Q: What does ML-r²SCAN give for Li2SiIn5 in Cmcm?
A: The interband ε2 (5 eV) is 2.7.